Compound	Symmetry	System	Theory	Remark	(+1/0) donor level above the valence band [eV]
TlTmS<sub>2</sub>	R-3m	Tl<sub>i</sub>	ML-HSE	further charges may be stable; 4f levels left out	1.48
Zn<sub>2</sub>Ge<sub>2</sub>AsP<sub>3</sub>	C2	V<sub>As</sub>	ML-DD-RSH-CAM	further charges may be stable	0.44